Surrogate-model predictions

We ran ML-predicted hybrid DFT (HSE06) on the Ca-As pair (Ca$_{Zr}$–As$_{Zr}$) in monoclinic zirconium oxide (P2$_1$/c, monoclinic) (remark: shallow levels aren't counted) and found that its transition level above valence band (+1/-1) is 1.24 eV.
We ran estimated hybrid DFT (HSE06) on the Li-Cu pair (Li$_{i}$–Cu$_{Ga}$) in monoclinic gallia (remark: shallow levels aren't counted) and found that its transition level above valence band (+2/+1) is 0.23 eV.
We ran ML-hybrid DFT (HSE06) on the O-Be pair (O$_{C}$–Be$_{C}$) in 4H-carborundum (remark: shallow levels aren't counted) and found that its transition level above valence band (-1/-2) is 3 eV.
When the Cr-La pair (Cr$_{i}$–La$_{Zn}$) in cubic zinc monoselenide is calculated with estimated hybrid DFT (HSE06) (remark: shallow levels aren't counted), the transition level above valence band (+2/+1) is 1.22 eV.
When a vanadium interstitial defect next to a Sc-for-Al substitution in B3 aluminium arsenide is calculated with ML-predicted hybrid DFT (HSE06) (remark: shallow levels aren't counted), the transition level above valence band (+2/+1) is 0.67 eV.
We ran ML-hybrid DFT (HSE06) on the Re-C pair (Re$_{Ga}$–C$_{Ga}$) in wurtzite gallium mononitride (P6$_3$mc, hexagonal) (remark: shallow levels aren't counted) and found that its transition level above valence band (+3/+2) is 1.44 eV.
When the S-Re pair (S$_{O}$–Re$_{Si}$) in alpha-quartz silicon(IV) oxide (P3$_2$21, trigonal) is calculated with ML-hybrid DFT (HSE06) (remark: shallow levels aren't counted), the transition level above valence band (+3/+2) is 0.62 eV.
When the vacancy-As pair (V$_{Al}$–As$_{N}$) in w-aluminium nitride is calculated with estimated hybrid DFT (HSE06) (remark: shallow levels aren't counted), the transition level above valence band (+1/0) is 2.29 eV.
We ran ML-estimated hybrid DFT (HSE06) on the Mn-La pair (Mn$_{i}$–La$_{In}$) in monoclinic indium gallium zinc oxide (InGaZnO$_4$) (P2/m, monoclinic) (ordered alloy) (remark: shallow levels aren't counted) and found that its transition level above valence band (+1/0) is 2.74 eV.
We ran surrogate hybrid DFT (HSE06) on the H-Se pair (H$_{i}$–Se$_{N}$) in hexagonal boron nitride (remark: shallow levels aren't counted) and found that its transition level above valence band (+2/0) is 1.52 eV.
When the Cr-Zn pair (Cr$_{i}$–Zn$_{Al}$) in α-aluminium oxide (R$\bar{3}$c, rhombohedral) is calculated with ML-predicted hybrid DFT (HSE06) (remark: shallow levels aren't counted), the transition level above valence band (+3/+2) is 0.11 eV.
When Al on Hf's site next to a vacancy of Hf in HfO2 (Pca21) is calculated with ML-predicted hybrid DFT (HSE06) (remark: shallow levels aren't counted), the transition level above valence band (-2/-3) is 1.96 eV.